Surrogate-model predictions

We ran estimated r2SCAN+rVV10 on the Pnma TiSi(001)/P6₃/mmc Nb₄AlC₃(0001) interface and found that its work of separation is 3.82 J m-2. When the I4/m Zr₅Te₄(110)/P4₁2₁2 TeO₂(100) interface is calculated with estimated r2SCAN+rVV10 (remark: this method failed a lab check: work of separation), the work of separation is 1.52 J m-2. When P-6m2 InSe(0001) on Pna21 BiInO3(010) is calculated with estimated r2SCAN+rVV10, the work of separation is 0.31 J m-2. We ran estimated r2SCAN+rVV10 on the Fm-3m Ni(110)/P6₃mc GaN(11-20) interface (remark: this method failed a lab check: work of separation) and found that its work of separation is 2.37 J m-2. When Fd-3m LuIr2(111) on R-3c NaNO3(0001) is calculated with estimated r2SCAN+rVV10 (remark: this method failed a lab check: work of separation), the work of separation is 2.07 J m-2. We ran estimated r2SCAN+rVV10 on P6/mmm AlB2(0001) on P63/mmc Os(10-11) and found that its work of separation is 5.45 J m-2. We ran estimated r2SCAN+rVV10 on Pm-3m ErMg(110) on Fd-3m HfW2(111) and found that its work of separation is 3.66 J m-2. When the Pm-3m HoRh(110)/Im-3m Mo(100) interface is calculated with estimated r2SCAN+rVV10, the work of separation is 3.63 J m-2. When the Cmcm VB(010)/R-3m RbSmO₂(10-14) interface is calculated with estimated r2SCAN+rVV10 (remark: this method failed a lab check: work of separation), the work of separation is 1.43 J m-2. When the Al(111)–Ti-terminated Ti₂SC(0001) (211 MAX type) interface is calculated with estimated r2SCAN+rVV10 (remark: this method has passed no lab check, and failed one on pairs that react), the work of separation is 3.65 J m-2. We ran estimated r2SCAN+rVV10 on the I4/mmm Rb₂HgO₂(001)/P-3m1 La₂O₃(0001) interface and found that its work of separation is 0.22 J m-2. We ran estimated r2SCAN+rVV10 on the R-3m Bi(01-12)/P4₂/mcm AgTaF₆(110) interface (remark: this method failed a lab check: work of separation) and found that its work of separation is 0.31 J m-2. When the Fm-3m Ir(110)/F-43m HoNiSb(110) interface is calculated with estimated r2SCAN+rVV10 (remark: this method failed a lab check: work of separation), the work of separation is 3.69 J m-2. We ran estimated r2SCAN+rVV10 on Ag(001) on CaMoO4(001) (scheelite structure) (remark: this method failed a lab check: a work of adhesion's change between two substrates) and found that its work of separation is 0.54 J m-2. When Cmmm Ta5B6(010) on Pm-3m VTc(110) is calculated with estimated r2SCAN+rVV10, the work of separation is 6.02 J m-2. We ran estimated r2SCAN+rVV10 on Ti(0001) on TiSi2(010) (C49 structure) (remark: this method has passed no lab check, and failed one on pairs that react) and found that its work of separation is 4.66 J m-2. When the Pm-3m VIr₃(100)/Fm-3m Ag(110) interface is calculated with estimated r2SCAN+rVV10, the work of separation is 3.24 J m-2. We ran estimated r2SCAN+rVV10 on Pmmn Cu3Ge(001) on R-3 BiI3(01-12) (remark: this method failed a lab check: work of separation) and found that its work of separation is 0.76 J m-2. When the AgMg(110)–PtSi(210) (MnP type) interface is calculated with estimated r2SCAN+rVV10 (remark: this method has passed no lab check, and failed one on pairs that react), the work of separation is 2.14 J m-2. We ran estimated r2SCAN+rVV10 on the P4₂/mnm MoO₂(101)/Pbam PbZrO₃(011) interface (remark: this method failed a lab check: work of separation) and found that its work of separation is 1.33 J m-2. When C2/c LaNbO4(110) on R-3m Th3N4(0001) is calculated with estimated r2SCAN+rVV10, the work of separation is 1.31 J m-2. We ran estimated r2SCAN+rVV10 on Fd-3m NdMg2(111) on P4/mbm RbAlF4(100) (remark: this method failed a lab check: work of separation) and found that its work of separation is 0.93 J m-2. When the P4/mmm CoPt(001)/P6₃/mmc Nb₂AlC(0001) interface is calculated with estimated r2SCAN+rVV10, the work of separation is 5.73 J m-2. When the Pm-3m YAg(110)/Pmmm KAuO₂(010) interface is calculated with estimated r2SCAN+rVV10 (remark: this method failed a lab check: work of separation), the work of separation is 0.65 J m-2.